formula  theory  valence offset (film less substrate) [eV]
P21/c BaO2H2(001) on P42/nmc ZrO2(001)  ML-r2SCAN+rVV10 with HSE06 band edges  0.75
tetragonal SnO(001) covered by cubic LiBr(100)  ML-r2SCAN+rVV10 with HSE06 band edges  -2.77
cubic CdTe(110) covered by cubic ZnGa2O4(110)  ML-r2SCAN+rVV10 with HSE06 band edges  -2.62
tetragonal Sr2TiO4(001) covered by tetragonal WO3(001)  ML-r2SCAN+rVV10 with HSE06 band edges  -1.70